Surrogate-model predictions

SiC (F-43m), P migration by the interstitial mechanism, 3C, charge +3 by estimated r2SCAN => long-range migration barrier 2.38 eV